Within ML-hybrid DFT (HSE06), CoCu$_3$P$_2$SO$_{12}$ [P6$_3$mc] is found to have an ε$_{inf}$ of 3.6.
Within ML-DFT (r2SCAN), Ca$_7$In$_7$Sn$_2$Pd$_{17}$Au$_2$ [R3] is found to have a ρ(300 K) of 28 uOhm cm.